| crystal | space group | case | functional | remark | result |
|---|---|---|---|---|---|
| amorphous Sn₀.₄₆Ga₀.₄₄Al₀.₁Ox | - | - | ML-r²SCAN+rVV10 | a learned potential made the glass | Young's modulus 133 GPa |
| K₃As(101̄0) (P6₃/mmc)/Cs₂SnCl₆(111) (Fm3̄m) interface | - | - | ML-r²SCAN+rVV10 with HSE06 band edges | - | VBO (K₃As relative to Cs₂SnCl₆) 3.3 eV |
| Rh₃₂CuTi₁₂Na₇Cl | No. 160 | - | ML-DFT (r2SCAN) | - | shear modulus 51 GPa |
| NpCe₂Rb₃S₆ | No. 12 | - | ML-r²SCAN+rVV10 | - | estimated VBM–CBM gap 0.6 eV |
| Bi2GeTe4 | Pnma | (100) surface | ML-r²SCAN+rVV10 | - | E_vac − E_VBM 5.0 eV |
| In3PS4 | I-43m | - | ML-r²SCAN and r²SCAN+rVV10 | - | electronic contribution to the dielectric constant 8 |
| amorphous Zn₀.₄₇Hf₀.₂₁Te₀.₁₉Si₀.₁₃Ox | - | - | ML-DFT (r2SCAN) | a learned potential made the glass | low-frequency dielectric constant 14 |
| Au₁₂Ru₆AgTa | No. 164 | - | ML-DFT (r2SCAN) | - | compression modulus 177 GPa |
| Pd₂MnF₆ | No. 136 | - | ML-r²SCAN+U | - | heat of formation -2.0 eV per atom |
| interface between Zr₂Cu and CdSe(0001̄) | - | - | ML-DFT (r2SCAN) | - | energy per unit interface area -0.8 J/m2 |
| SrO(100) (Fm3̄m)/ZrS₃(001) (P2₁/m) interface | - | - | ML-r²SCAN+rVV10 with HSE06 band edges | - | VBO (SrO relative to ZrS₃) 0.9 eV |
| Ru(0001) coating on ThO₂(111) | - | - | ML-r²SCAN+rVV10 | this method failed a lab check | work of separation W_sep 1.4 J/m2 |
| BaCO₃(101) (Pnma)/ZnSiAs₂(100) (I4̄2d) interface | - | - | ML-r²SCAN+rVV10 with HSE06 band edges | - | VBO (BaCO₃ relative to ZnSiAs₂) -2.7 eV |
| amorphous Ge–Se (36 at.% Ge and 64 at.% Se) | - | - | ML-r²SCAN with HSE06's shift | a learned potential made the glass; this method failed a lab check | estimated optical gap E_opt from Tauc extrapolation 1.4 eV |
| amorphous Sn43Sb27Hf17Y13 oxide | - | - | ML-r²SCAN+rVV10 | a learned potential made the glass | density 6.7 g/cc |
| RuO2 on InGaP2(110) | - | - | ML-DFT (r2SCAN) | - | energy per unit interface area -2.6 J/m2 |
| Au₂Pt₅Ga₄Zr | No. 186 | - | ML-DFT (r2SCAN) | - | shear modulus 47 GPa |
| RhCo₆N₄ | No. 139 | - | ML-DFT (r2SCAN) | - | electron-phonon resistivity at 300 K 43 μΩ cm |
| amorphous TaTiSiOx (Ta:Ti:Si = 84:10:6) | - | - | ML-r²SCAN+rVV10 | a learned potential made the glass | formation energy per atom -3.0 eV per atom |
| amorphous TaScOx (Ta:Sc = 85:15) | - | - | ML-r²SCAN+rVV10 | a learned potential made the glass | formation energy per atom -3.1 eV per atom |
| ZrO₂–crystalline Al interface, with 4.5 O/nm² at the interface | - | - | ML-DFT (r2SCAN) | a learned potential made the glass | unrelaxed work of separation 3.3 J/m2 |
| BaLa2MgO5 | Immm | - | ML-DFT (r2SCAN) | - | m_h* 2.4 m₀ |
| interface between CuS₂ and diamond(110) | - | - | ML-r²SCAN with HSE06 band edges | this method failed a lab check | Φ_Bn 3.5 eV |
| Al₆Ge₅(101̄1) (R3̄c)/Sb₂Te(0001) (P3̄m1) | - | - | ML-r²SCAN+rVV10 | this method failed a lab check | work of separation W_sep 0.8 J/m2 |
| NbSi₂P₄ | No. 160 | - | ML-DFT (r2SCAN) | - | estimated VBM–CBM gap 0.0 eV |
| RuCa₆Sb₂ | No. 189 | - | ML-r²SCAN+rVV10 | - | heat of formation -0.6 eV per atom |
| ReSn3 | R-3m | - | ML-r²SCAN+rVV10 | - | shear modulus 42 GPa |
| Ca2PtIn6 | P-3m1 | (01-11) surface | ML-DFT (r2SCAN) | - | work function 3.7 eV |
| interface between Ti₅Te₄ and AlGaN₂(0001̄) | - | - | ML-r²SCAN with HSE06 band edges | this method failed a lab check | Φ_Bn 1.6 eV |
| AlYN₂ (100) | No. 33 | - | ML-DFT (r2SCAN) | - | E_vac − E_VBM 3.3 eV |
| Ba₃Fe₇Ni₄As₃Pd | No. 42 | - | ML-DFT (r2SCAN) | - | plasma frequency 2.0 eV |
| amorphous CH (atomic ratio C:H = 63:37, 1.873 g/cc) | - | - | ML-r²SCAN+rVV10 | a learned potential made the glass | Young's modulus 135 GPa |